Surrogate-model predictions

Q: What does ML-predicted hybrid DFT (HSE06) give for the C-Sn pair (C_Hf–Sn_Hf) in baddeleyite-type HfO₂?
A: The association energy (energy released on pairing) for neutral defects is 0.41 eV.